Machine-learning estimates, not calculations

ML-estimated HSE06 hybrid DFT gives the potassium-nitrogen pair (K$_\text{i}$–N$_\text{B}$) in h-BN (remark: shallow levels aren't counted) a transition level ε(0/−1) measured from the VBM of 4.65 eV.
ML-HSE06 hybrid DFT gives the tungsten-silicon pair (W$_\text{Hf}$–Si$_\text{Hf}$) in HfO$_{2}$ (#29) (remark: shallow levels aren't counted) a transition level ε(−4/−5) measured from the VBM of 5.44 eV.
ML-estimated HSE06 hybrid DFT gives Cl on N's site next to a vacancy of N in wurtzite AlN (P63mc) (remark: shallow levels aren't counted) a transition level ε(0/−1) measured from the VBM of 5.11 eV.
ML-HSE06 hybrid DFT predicts that Ba on Si's site next to interstitial Mn in diamond cubic Si (Fd-3m) (remark: shallow levels aren't counted) has a transition level ε(0/−1) measured from the VBM of 1.09 eV.